Surrogate-model predictions

At the estimated r2SCAN+rVV10 level, Cr3Si (111) (Pm-3n) with an Ir4Si5 (10-1) (P2_1/m) overlayer shows an ideal work of separation (W_sep) of 4.13 J/m^2.
At the estimated r2SCAN+rVV10 level, Nb (110) bonded to Nb2C (0001) (anti-CdI2 type) (remark: this method has passed no lab check, and failed one on pairs that react) shows a separation work of 5.07 J/m^2.
At the estimated r2SCAN+rVV10 level, MgI2 (01-11) (P-3m1) with a La2O2Se (01-11) (P-3m1) overlayer shows an ideal work of separation (W_sep) of 0.88 J/m^2.
At the estimated r2SCAN+rVV10 level, La (001) bonded to ZrO2 (−111) (baddeleyite structure) (remark: this method failed a lab check: a work of adhesion's change between two substrates) shows a separation work of 1.49 J/m^2.
At the estimated r2SCAN+rVV10 level, P4/mbm Ta3B2(110) on Fd-3m MgCu2(111) shows an ideal work of separation (W_sep) of 3.76 J/m^2.
According to estimated r2SCAN+rVV10, Al2O3 (01-12) (R-3c) with a Ni (110) (Fm-3m) overlayer (remark: this method failed a lab check: work of separation) has an ideal work of separation (W_sep) of 1.56 J/m^2.
According to estimated r2SCAN+rVV10, I4/mmm K2HgO2(001) on P63/mmc MoS2(0001) has an ideal work of separation (W_sep) of 0.29 J/m^2.
According to estimated r2SCAN+rVV10, BaZnF4 (010) (Cmc2_1) with a SiS2 (010) (Ibam) overlayer has an ideal work of separation (W_sep) of 0.2 J/m^2.
At the estimated r2SCAN+rVV10 level, TaN (10-11) (P-6m2) with a Ta (111) (Im-3m) overlayer shows an ideal work of separation (W_sep) of 4.98 J/m^2.
According to estimated r2SCAN+rVV10, Fm-3m Cu(100) on P63/mmc MnAs(10-10) has an ideal work of separation (W_sep) of 1.98 J/m^2.
According to estimated r2SCAN+rVV10, Ca (001) bonded to Al2O3 (0001) (corundum structure) (remark: this method failed a lab check: a work of adhesion's change between two substrates) has a separation work of 1.78 J/m^2.
According to estimated r2SCAN+rVV10, Rb2Se3 (010) (Cmc2_1) with a KI (100) (Fm-3m) overlayer has an ideal work of separation (W_sep) of 0.24 J/m^2.